Machine-learning estimates, not calculations

Formula; Theory; Remark; Work of interfacial separation [J/m2]
TiSi (001)/Nb3Pt (111) junction; ML-estimated r2SCAN+rVV10; -; 4.25
LiH (100)/CuBr (100) junction; ML-estimated r2SCAN+rVV10; -; 0.55
BiTi8O7 (010)/Tm (0001) junction; ML-estimated r2SCAN+rVV10; -; 2.76
NbB (111)/AgAlS2 (101) junction; ML-estimated r2SCAN+rVV10; this method failed a lab check: work of separation; 1.79
Ti9Se2 (010)/YIr2 (110) junction; ML-estimated r2SCAN+rVV10; -; 3.58
Pm-3m BaMoO3(110) on I4/m Ba2CaWO6(110); ML-estimated r2SCAN+rVV10; this method failed a lab check: work of separation; 0.97
Ni3P (110)/LiAlSi (100) junction; ML-estimated r2SCAN+rVV10; this method failed a lab check: work of separation; 2.62
PdTe (10-10)/Ca3WO6 (010) junction; ML-estimated r2SCAN+rVV10; this method failed a lab check: work of separation; 0.62